The numbers that follow are not calculations or measurements: all are machine-learned estimates of what the specified method would give. Some random noise has been added.

ML-HSE06 binding energy (> 0 is attractive) for neutral pair from neutral constituents for a boron interstitial neighboring an oxygen interstitial in rutile SnO2: 1.94 eV.
The ML-HSE06 result for the binding energy (positive if they attract) (between neutral defects) of a Zr dopant on a B site next to Al at an interstitial site in BN (F$\bar{4}$3m, no. 216) is 0.5 eV.
Property: complex binding energy (neutral pair from neutral constituents, energy cost of separating the pair); system: Zn on W's site next to interstitial Al in 2H-WSe2 (P63/mmc); ML-HSE06 value: 2.7 eV.
Q: What is the ML-HSE06 association energy (neutral pair from neutral constituents, isolated defects minus complex) for Te on O's site next to interstitial B in alpha-SnO (P4/nmm)? A: 0.3 eV.
Result for a Sr-for-Si substitution paired with a H-for-C substitution in zinc-blende SiC, ML-HSE06 level, binding energy (positive if they attract) (between neutral defects): 3.27 eV.
Based on ML-HSE06, the binding energy (positive if they attract) (between neutral defects) for a pair made of a H-for-O substitution and a H-for-O substitution in rutile SnO2 (P42/mnm) is estimated at 0.23 eV.
Evaluating the pairing energy (isolated defects minus complex) for neutral defects for the cobalt-magnesium pair ($\mathrm{Co_{i}}$–$\mathrm{Mg_{Sc}}$) in cubic O$_3$Sc$_2$ with ML-HSE06 gives 5.2 eV.
At the ML-HSE06 level, the complex binding energy for neutral pair from neutral constituents (energy cost of separating the pair) for a defect pair of substitutional Cu on the Be site and substitutional Ba on the Be site in bromellite (BeO) is 0.9 eV.
Method: ML-HSE06; property: binding energy (neutral pair from neutral constituents, > 0 is attractive); structure: hafnium replacing gallium complexed with manganese in an interstitial position (Hf$_{\mathrm{Ga}}$–Mn$_{\mathrm{i}}$) in gallium(III) phosphide (GaP); value: 1.1 eV.
In the ML-HSE06 description of the Na$_{\mathrm{i}}$-Se$_{\mathrm{C}}$ complex in 3C-SiC, the binding energy E$_{b}$ for neutral defects (energy released on pairing) is 0.1 eV.
The value we adopt for the ML-HSE06 E_bind (neutral defects, energy cost of separating the pair) of the Cr-Ti pair (Cr_i–Ti_i) in cuprite (red copper oxide) is 2.0 eV.
What does ML-HSE06 give for the complex binding energy (sum of the two neutral formation energies minus that of the neutral pair) of an extra cobalt atom on the monolayer taken up by the W monovacancy in tungsten disulfide monolayer? about 4.39 eV.
We consider interstitial Mn complexed with interstitial W (Mn_i–W_i) in cubic BAs (F-43m), for which the ML-HSE06 association energy (positive means attraction) for neutral defects is 0.75 eV.
If ML-HSE06 is used for a nearest-neighbor Si_O–W_i pair in antiferrodistortive strontium titanate, the resulting association energy (positive = bound) for neutral pair from neutral constituents is about 3.0 eV.
Note that the ML-HSE06 E_b (positive if bound) for neutral defects for the complex formed by a hydrogen interstitial defect and a substitutional magnesium impurity at the boron site in h-boron nitride is 5.4 eV.
For a system consisting of a C–N defect pair (C_O–Nᵢ) in bixbyite indium oxide, the ML-HSE06 binding energy (> 0 is attractive) for neutral defects is 4.71 eV.
When the aluminum–niobium complex (Al_Zn–Nb_Zn) in zinc-blende ZnSe (F-43m, No. 216) is treated with ML-HSE06, the binding energy (neutral pair from neutral constituents, isolated defects minus complex) is 0.88 eV.
When the barium-tantalum pair (Ba_Ga–Ta_i) in gallium(III) nitride is treated with ML-HSE06, the binding energy (positive if bound) for neutral pair from neutral constituents is 3.99 eV.
